Output of a DFT surrogate

[ML-r²SCAN with hybrid band edges] amorphous Zr0.9Al0.1O1.95 on InGaAs2 (remark: a learned potential made the glass; this method failed a lab check): ΔEc (Zr0.9Al0.1O1.95 relative to InGaAs2) = 2.41 eV
[ML-r²SCAN with hybrid band edges] amorphous Al0.5Ga0.5O0.91N0.39 on monolayer MoS2 (remark: a learned potential made the glass; this method failed a lab check): ΔEc (Al0.5Ga0.5O0.91N0.39 relative to MoS2) = 1.03 eV
[ML-r²SCAN with hybrid band edges] Si3Ge–a-Lu0.6Y0.4O1.29N0.14 interface (remark: a learned potential made the glass; this method failed a lab check): ΔEc (Lu0.6Y0.4O1.29N0.14 relative to Si3Ge) = 1.78 eV
[ML-r²SCAN with hybrid band edges] 4H-SiC–a-Ta0.9Hf0.1O2.45 interface (remark: a learned potential made the glass; this method failed a lab check): ΔEc (Ta0.9Hf0.1O2.45 relative to 4H-SiC) = 0.37 eV